Q: What does ML-DFT-r2SCAN give for NiBi2 (Cmmm)?
A: The R at λ = 550 nm is 59.4 %.